Sc3BC2 [Cmcm]
functional: ML-r²SCAN, quasi-harmonic to first order
mean linear thermal expansion at 300 K by r2SCAN: 7.1 10⁻⁶/K

monoclinic Bi₅O₇ [C2/m, monoclinic]
functional: ML-r²SCAN, quasi-harmonic to first order
mean linear thermal expansion at 300 K by r2SCAN: 14.2 10⁻⁶/K

rhombohedral ordered Ge₀.₅Sn₀.₅ [R3m, rhombohedral]
functional: ML-r²SCAN+rVV10
mean linear thermal expansion at 300 K: 6.2 ppm/K

cubic Cu₆Mn₉Ni₂Si₄Zn₃ [Fd3̄m, cubic]
functional: ML-r²SCAN
mean linear thermal expansion at 300 K: 15.0 ppm/K

MoFe14Al [Cmmm]
functional: ML-r²SCAN, quasi-harmonic to first order
mean linear thermal expansion at 300 K by r2SCAN: 11.1 10⁻⁶/K

rhombohedral F₆Na₂PbSn [R3, rhombohedral]
functional: ML-r²SCAN, quasi-harmonic to first order
mean linear thermal expansion at 300 K by r2SCAN: 24.0 10⁻⁶/K

Ba2FeNbO6 [P63/mmc]
functional: ML-r²SCAN+U
mean linear thermal expansion at 300 K: 11.3 ppm/K

Mg2P2O7 [P21/c]
functional: ML-r²SCAN, quasi-harmonic to first order
mean linear thermal expansion at 300 K by r2SCAN: 7.3 10⁻⁶/K

Sn7SiO4 [P4212]
functional: ML-r²SCAN, quasi-harmonic to first order
mean linear thermal expansion at 300 K by r2SCAN: 8.5 10⁻⁶/K

hexagonal CCuV₂ [P6₃/mmc, hexagonal]
functional: ML-r²SCAN, quasi-harmonic to first order
mean linear thermal expansion at 300 K by r2SCAN: 8.1 10⁻⁶/K

orthorhombic CoMoSn [Pnma, orthorhombic]
functional: ML-r²SCAN, quasi-harmonic to first order
mean linear thermal expansion at 300 K by r2SCAN: 9.7 10⁻⁶/K

rhombohedral CrF₅OTi [R3̄m, rhombohedral]
functional: ML-r²SCAN, quasi-harmonic to first order
mean linear thermal expansion at 300 K by r2SCAN: 12.7 10⁻⁶/K